Estimates, from a fitted model

For each compound: ML-estimated formation enthalpy [eV/atom]; ML-estimated elastic modulus [GPa]; ML-estimated atomic volume [Å³]; ML-estimated highest zone-center phonon frequency [wavenumbers]; ML-estimated thermal conductivity [W/(m K)]
F1 In1 Se1 -1.56 54 21.3 345 2.75
Cu1 I6 -0.11 14.1 40.6 188 0.90
B1 Cl4 Li1 -1.45 12.5 23.2 782 1.53
Br1 Ho1 O1 -3.29 69 19.86 517 3.44
vacancy-ordered double perovskite K₂PdBr₆ -1.12 17.6 30.0 258 0.77
Ag1 Li6 Na2 O12 P3 -2.45 85 10.74 1132 1.44
Ge2Br2O -0.89 22.1 25.9 717 1.05
K3 O7 Si2 Sm1 -3.00 91 15.74 981 1.58
Mn1 Rh2 -0.23 231 13.99 236 41.6
Mn3Fe4Si2Ge3 -0.24 197 12.74 396 6.2
Al2Ga9 -0.04 76 18.62 282 53
Cl4 Sn1 -1.07 11.8 31.7 402 1.25
Ti₀.₂₁₆Ta₀.₈₆₄Nb₀.₉Cr₄.₀₂ -0.07 237 13.98 408 24.7
B2 H8 Hg1 (P3̄m1) 0.04 14.7 11.22 2570 2.07
O4 W1 -1.57 55 14.77 1140 3.95
Al17 Ti2 -0.20 126 16.66 354 29.2